FeCr2GeO6 [C2/c] | ML-r2SCAN+U shifted to the HSE06 gap | estimated onset–gap separation (E_onset − E_gap) 0.149 eV
Tl3MnF5 [I4/mcm] | ML-r2SCAN+U+rVV10 shifted to the HSE06 gap | estimated onset–gap separation (E_onset − E_gap) 0.252 eV